According to ML-r2SCAN meta-GGA, La₄CoC₃ (space group #221) has an incompressibility of 80 GPa.

According to ML-r2SCAN meta-GGA, SrLuTi₂O₅N (space group #7) has an incompressibility of 171 GPa.